Estimates for ideal, clean interfaces

Crystal & Theory & Remark & Work of separation [J/m²] \\
\hline
P63/mmc Sm(0001) on P4/mmm TiAl(110) & estimated r²SCAN+rVV10 & - & 2.47 \\
R-3m B13C2(01-15) on R-3m CsICl2(01-12) & estimated r²SCAN+rVV10 & this method failed a lab check: work of separation & 0.91 \\
tetragonal TiH2 (101)/orthorhombic SnS (100) & estimated r²SCAN+rVV10 & this method failed a lab check: work of separation & 0.54 \\
tetragonal Nb4N5 (001)/body-centered cubic W (100) & estimated r²SCAN+rVV10 & - & 5.11 \\
H-phase Ti2AlN (10-10)/hexagonal Be (0001) & estimated r²SCAN+rVV10 & - & 2.08 \\
Pm-3m HfRu(100) on P-421m AgYTe2(001) & estimated r²SCAN+rVV10 & this method failed a lab check: work of separation & 2.25 \\
P6/mmm TiB2(10-11) on Pm-3m VTc(111) & estimated r²SCAN+rVV10 & - & 4.18 \\
CsCl-type TiTc (110)/orthorhombic Fe3Al2Si4 (010) & estimated r²SCAN+rVV10 & - & 3.92 \\
Pm-3m RuAl(100) on Pm-3m TbMg(100) & estimated r²SCAN+rVV10 & - & 4.31 \\
Fm-3m Na2Te(110) on F-43m ZnSe(110) & estimated r²SCAN+rVV10 & - & 0.45 \\
CaF2-type NiSi2 (111)/cubic Si (111) & estimated r²SCAN+rVV10 & this method failed a lab check: work of separation & 2.81 \\
monoclinic Nb6C5 (11-1)/orthorhombic Ir3Si4 (100) & estimated r²SCAN+rVV10 & - & 3.65 \\
orthorhombic BaZnF4 (010)/orthorhombic LaInO3 (001) & estimated r²SCAN+rVV10 & - & 1.07 \\
tetragonal HfH2 (112)/rock-salt NbN (100) & estimated r²SCAN+rVV10 & - & 2.63 \\
WC-type ZrTe (10-10)/tetragonal SrMoO4 (001) & estimated r²SCAN+rVV10 & this method failed a lab check: work of separation & 0.43 \\
cubic ScAl3 (110)/hexagonal WSe2 (0001) & estimated r²SCAN+rVV10 & this method failed a lab check: work of separation & 0.64 \\
hexagonal Sr (0001)/cubic CoSi2 (111) & estimated r²SCAN+rVV10 & - & 2.11 \\
orthorhombic Cu3Sn (001)/rhombohedral Ni3S2 (01-12) & estimated r²SCAN+rVV10 & - & 1.92 \\
I4/mcm CoSn2(100) on Pmmn Ag3Sn(100) & estimated r²SCAN+rVV10 & - & 1.37 \\
cubic LaSb (100)/cubic V3Ge (100) & estimated r²SCAN+rVV10 & - & 2.52 \\
cubic ZrRu (110)/WC-type ZrTe (10-10) & estimated r²SCAN+rVV10 & - & 1.84 \\
cubic GaSb (100)/orthorhombic YCuS2 (100) & estimated r²SCAN+rVV10 & - & 0.54 \\
orthorhombic Sr3Sn2O7 (100)/B3 BeTe (110) & estimated r²SCAN+rVV10 & - & 0.71 \\
orthorhombic NbB (001)/tetragonal Na2HgO2 (001) & estimated r²SCAN+rVV10 & this method failed a lab check: work of separation & 2.21 \\
orthorhombic ScGe (001)/tetragonal Ba4Sb2O (001) & estimated r²SCAN+rVV10 & this method failed a lab check: work of separation & 1.04 \\
monoclinic Ta6S (10-1)/orthorhombic GdAlO3 (100) & estimated r²SCAN+rVV10 & this method failed a lab check: work of separation & 2.31 \\
orthorhombic SrZnO2 (101)/rhombohedral CuInO2 (01-12) & estimated r²SCAN+rVV10 & - & 1.48 \\
La(111) on ZrO2(111) (baddeleyite structure) & estimated r²SCAN+rVV10 & this method failed a lab check: a work of adhesion's change between two substrates & 1.6 \\
P63/m Nb3S4(10-10) on Fm-3m TaC(100) & estimated r²SCAN+rVV10 & - & 1.81 \\
hexagonal LaGa2 (10-12)/cubic Fe3O4 (100) & estimated r²SCAN+rVV10 & - & 1.72 \\
orthorhombic CaSO4 (001)/tetragonal ZnF2 (100) & estimated r²SCAN+rVV10 & - & 0.71 \\
hexagonal PtSn (10-11)/cubic SrS (100) & estimated r²SCAN+rVV10 & this method failed a lab check: work of separation & 1.12 \\